Neither calculated nor measured, every value below is a machine-learned model's estimate of what the named method would find. Some random noise has been added.

Going by ML-estimated r²SCAN, the segregation energy per dopant atom for the Co_i defect at the interface between niobium and germanium (001) (remark: an idealized interface) should be about -2.0 eV.
In the case of C54-structured titanium disilicide (001) covered first with N at 3.4 atoms per nm² and then with platinum (001) (remark: not checked against measurements), the impurity-modified work of separation from ML-estimated r²SCAN is 4.0 J/m².
Entry for tin (100) on zirconium silicate (101) with N at a coverage of 1/2 ML where the two meet (remark: this method failed a lab check: a work of adhesion's change between two substrates): ML-estimated r2SCAN+rVV10 work of separation (relaxed separated slabs minus the joined interface, per unit area, with the impurity on its preferred side) = 1.5 J/m².
For the interface between silver (111) and ruthenium dioxide (110) containing 8.5 atoms/nm² of O (remark: this method has passed no lab check, and failed one on pairs that react), the relaxed separation work (lower of the values for leaving the impurity on the film or on the substrate) expected from ML-estimated r2SCAN+rVV10 is 1.69 J/m².
If you need the energy of segregation (dopant at the optimal interface site minus dopant in the semiconductor) for a single Al interstitial at the buried interface of antimony-covered silicon (111) (remark: an idealized interface), ML-estimated r²SCAN gives about -2.0 eV.
Based on ML-estimated HSE06, the pair binding energy for the Pd_W substitutional defect and La substituting for W in adjacent positions in the 1L-WS<sub>2</sub> lattice (remark: all defects neutral) is estimated at about 1.6 eV.
Q: What is the ML-estimated HSE06 E$_{bind}$ (positive means attraction) for neutral pair from neutral constituents for interstitial Ag next to interstitial Co in diamond cubic Si (Fd-3m)? A: about 0.51 eV.
For reference, the ML-estimated r²SCAN separation energy per unit area (after relaxation, impurity kept on the side that minimizes the energy) for tungsten carbide-structured tantalum nitride (10-10) covered first with H at 1 monolayer coverage and then with indium (101) (remark: not checked against measurements) is 0.16 J/m².
The association energy for neutral pair from neutral constituents (positive means attraction) obtained with ML-estimated HSE06 for the silver–cobalt complex (Ag_i–Co_i) in diamond-cubic Ge is 1.03 eV.
Question: For tin (100) on Ta-terminated ditantalum nitride (0001) with O impurities at 5.8e14 cm⁻² where the two meet (remark: not checked against measurements), what is the interfacial work of separation (both surfaces relaxed, impurity retained by the one that binds it more strongly) in ML-estimated r²SCAN? Answer: 1.17 J/m².
With ML-estimated HSE06, the binding energy for neutral defects (energy released on pairing) for the Cl-vacancy pair (Cl_i–V_O) in zircon-type hafnium orthosilicate is about 9.5 eV.
With ML-estimated HSE06, the pairing energy for neutral defects (positive means attraction) for a Ge-on-Zr substitution next to a Ti-on-Zr substitution in monoclinic zirconium oxide (P21/c) is 0.49 eV.
This section concerns P at a site normally held by Si at the amorphous AlN<sub>0.14</sub>O<sub>1.29</sub>/silicon (001) interface (remark: an idealized interface; a learned potential made the glass), whose segregation energy (dopant energy at the best interface site minus that inside the semiconductor) in ML-estimated r²SCAN is -0.3 eV.
